Machine-learning estimates, not calculations

Calculations on P-3m1 TiSe2(0001) on P21/c Ba2TiO4(010) with estimated r²SCAN+rVV10 (remark: this method failed a lab check: work of separation) yield a work of separation per unit area of 0.45 J m-2.
Calculations on a film of Cr(110) (Im-3m) on CdCN2(01-12) (R-3m) with estimated r²SCAN+rVV10 (remark: this method failed a lab check: work of separation) yield a work of separation per unit area of 2.07 J m-2.
Calculations on a film of BaAg5(10-10) (P6/mmm) on PtSi(011) (Pnma) with estimated r²SCAN+rVV10 yield a work of separation per unit area of 2.17 J m-2.
With estimated r²SCAN+rVV10, we obtain for P63/mmc Ti(0001) on Fm-3m BaS(100) (remark: this method failed a lab check: work of separation) a work of separation per unit area of 1.33 J m-2.
Calculations on Be(0001) on LiAlO2(100) with estimated r²SCAN+rVV10 (remark: this method failed a lab check: a work of adhesion's change between two substrates) yield an interface separation energy of 0.45 J m-2.
Calculations on a film of CrO2(100) (P42/mnm) on Ta2N(11-2-1) (P-31m) with estimated r²SCAN+rVV10 yield a work of separation per unit area of 3.24 J m-2.
With estimated r²SCAN+rVV10, we obtain for a film of FeCo(110) (Pm-3m) on Sn(100) (I41/amd) a work of separation per unit area of 2.79 J m-2.
Calculations on a film of Pd3Te2(110) (Cmcm) on GaAs(111)A (F-43m) with estimated r²SCAN+rVV10 (remark: this method failed a lab check: work of separation) yield a work of separation per unit area of 1.62 J m-2.
With estimated r²SCAN+rVV10, we obtain for F-43m NiMnSb(110) on Pnma LaScO3(100) (remark: this method failed a lab check: work of separation) a work of separation per unit area of 1.91 J m-2.
With estimated r²SCAN+rVV10, we obtain for a film of PrHg(110) (Pm-3m) on Nd(0001) (P63/mmc) a work of separation per unit area of 1.84 J m-2.
Calculations on a film of TiAl(101) (P4/mmm) on Pd4Se(110) (P-421c) with estimated r²SCAN+rVV10 yield a work of separation per unit area of 4.58 J m-2.
With estimated r²SCAN+rVV10, we obtain for a film of HfSiO4(110) (I41/amd) on CrN(100) (Fm-3m) a work of separation per unit area of 1.32 J m-2.
With estimated r²SCAN+rVV10, we obtain for a film of NbIr3(110) (Pm-3m) on ScGe(111) (Cmcm) a work of separation per unit area of 4.14 J m-2.
Calculations on Pnma Cr3C2(101) on Fm-3m PaN(100) with estimated r²SCAN+rVV10 yield a work of separation per unit area of 3.35 J m-2.
With estimated r²SCAN+rVV10, we obtain for Pnma Co2Si(101) on C2/c CaAl4O7(100) (remark: this method failed a lab check: work of separation) a work of separation per unit area of 1.07 J m-2.
Calculations on a film of TiTc(100) (Pm-3m) on Fe3Al(100) (Fm-3m) with estimated r²SCAN+rVV10 yield a work of separation per unit area of 5.31 J m-2.